Machine-learning estimates, not calculations

GaAs(111)B [F4̄3m] covered by Co₂FeAl(111) [Fm3̄m] by surrogate r2SCAN+rVV10 (remark: this method failed a lab check: work of separation) → work of interfacial separation 3.3 J/m²
Ca₂SiO₄(110) [Pnma] covered by Pt₃Si(111̄) [C2/m] by surrogate r2SCAN+rVV10 (remark: this method failed a lab check: work of separation) → work of interfacial separation 0.7 J/m²
Ag₂SiO₃(010) [P2₁2₁2₁] covered by BAsO₄(100) [I4̄] by surrogate r2SCAN+rVV10 → work of interfacial separation 0.7 J/m²
CoPt(101) [P4/mmm] covered by Pd(110) [Fm3̄m] by surrogate r2SCAN+rVV10 → work of interfacial separation 3.2 J/m²